Estimates from a network trained on simulations for possibly hypothetical materials (not simulated directly).

| Formula | Space group | System | Functional | Result |
|---|---|---|---|---|
| Ni3SnS4 | I-42m, tetragonal | - | ML-r²SCAN+rVV10 | density of states at the Fermi level 0.370 per eV per atom |
| Ba3Fe2MoO9(10-11) slab | P-3m1, trigonal | from the bulk band edges | ML-HSE06 hybrid DFT | EA 2.80 eV |
| Sr2AuGa2 | Amm2, orthorhombic | - | ML-r2SCAN meta-GGA | spin-orbit-corrected formation energy per atom -0.60 eV atom⁻¹ |
| Zn2CoSeO6 | C2/c, monoclinic | - | ML-r²SCAN+U and PBEsol+U | electronic part of the polarisability (αel) 14.2 Å³ per formula unit |